According to ML-r2SCAN, AlPaS<sub>2</sub> (P6<sub>3</sub>/mmc, hexagonal) has an estimated band gap of 0.00 eV.